Values estimated by a neural network for materials that may not exist (not first-principles results):

When 1L-α-In2Se3 (octahedral In down) on an IrO2(110) electrode is calculated with ML-r2SCAN+rVV10, the unrelaxed separation energy per unit area is 1.0 J m-2.